Machine-learning estimates, not calculations

| formula | space group | case | functional | association energy ((K_Hf–W_Hf)¹⁻ from K_Hf³⁻ + W_Hf²⁺, positive if bound) [eV] |
|---|---|---|---|---|
| monoclinic hafnium dioxide | P21/c | K_Hf-W_Hf | estimated HSE06 | 1.9 |